Surrogate-model predictions

According to ML-r2SCAN+rVV10, 1T-PtTe2 (0001) deposited on rock-salt magnesium oxide (100) (remark: this method failed a lab check: work of separation) has an ideal work of separation (W_sep) of 0.35 J/m^2.
At the ML-r2SCAN+rVV10 level, hexagonal scandium oxysulfide (0001) deposited on cubic lead sulfide (110) shows an ideal work of separation (W_sep) of 0.46 J/m^2.
At the ML-r2SCAN+rVV10 level, tetragonal lead chlorofluoride (001) deposited on orthorhombic strontium zirconate (010) shows an ideal work of separation (W_sep) of 0.72 J/m^2.
At the ML-r2SCAN+rVV10 level, I4/mcm Co2B(101) on P4/mbm Ta3B2(100) shows an ideal work of separation (W_sep) of 4.83 J/m^2.
According to ML-r2SCAN+rVV10, fcc nickel (111) deposited on rhombohedral bismuth (0001) has an ideal work of separation (W_sep) of 1.37 J/m^2.
At the ML-r2SCAN+rVV10 level, Fd-3m HfMo2(111) on P2/c InTaO4(010) (remark: this method failed a lab check: work of separation) shows an ideal work of separation (W_sep) of 3.02 J/m^2.
According to ML-r2SCAN+rVV10, Im-3m Nb(110) on Pnma PtGe(001) has an ideal work of separation (W_sep) of 3.65 J/m^2.
According to ML-r2SCAN+rVV10, orthorhombic SrNbO3 (010) deposited on fcc platinum (110) has an ideal work of separation (W_sep) of 3.1 J/m^2.